compound	symmetry	functional	remark	result
TiSi2 (001) [Cmcm]/Bi4Ge3O12 (110) contact	-	ML-r²SCAN+rVV10 with HSE06 band edges	this method failed a lab check	electron barrier 1.66 eV
orthorhombic YScFe2	Amm2	ML-r2SCAN	-	plasma frequency 2.19 eV
orthorhombic Rb3InP2(010) slab	Ibam	ML-r2SCAN	-	adsorption energy of OH by r2SCAN -0.52 eV
amorphous N-Si-H (38 at.% Si and 19 at.% H, balance N, ρ = 1.985 g/cm³)	-	ML-r2SCAN	a learned potential made the glass	static dielectric constant 5.78